Values estimated by a neural network

| compound | space group | method | static εr |
|---|---|---|---|
| CaSi2Ni2GeF18 | P-1 | ML-DFT (r2SCAN) | 5.06 |
| NiCd3O4 | R-3 | ML-r2SCAN+U, with HSE06's ε∞ | 16.0 |
| GaCd2CuTe4 | I-42m | ML-r2SCAN and r2SCAN+rVV10 | 11.9 |
| FeGeSbO6 | P42nm | ML-r2SCAN+U, with HSE06's ε∞ | 14.3 |
| CeCr3B4O12 | R32 | ML-r2SCAN+U, with HSE06's ε∞ | 10.7 |
| Na2ZrN6H12 | R-3c | ML-DFT (r2SCAN) | 11.2 |
| Sn4CuSrO10 | Cm | ML-r2SCAN and HSE06 | 11.6 |
| YGdNa2Se4 | R-3m | ML-DFT (r2SCAN) | 13.6 |